Estimates from a network trained on simulations for materials that may not exist

[ML-r²SCAN+rVV10] monoclinic AlZr2Te4 (No. 12) (remark: probably metallic, and in good metals electrons carry most of the heat): minimum lattice contribution to the thermal conductivity = 0.510 W m⁻¹ K⁻¹
[ML-DFT-r2SCAN] orthorhombic La24Sn6Ru2Pt3Au (No. 38) (remark: probably metallic, and in good metals electrons carry most of the heat): minimum lattice contribution to the thermal conductivity = 0.359 W m⁻¹ K⁻¹
[ML-DFT-r2SCAN] rhombohedral La4AlRhGa2 (No. 166) (remark: probably metallic, and in good metals electrons carry most of the heat): minimum lattice contribution to the thermal conductivity = 0.441 W m⁻¹ K⁻¹
[ML-DFT-r2SCAN] monoclinic SrMgZn2Fe3C3 (No. 10) (remark: probably metallic, and in good metals electrons carry most of the heat): minimum lattice contribution to the thermal conductivity = 1.18 W m⁻¹ K⁻¹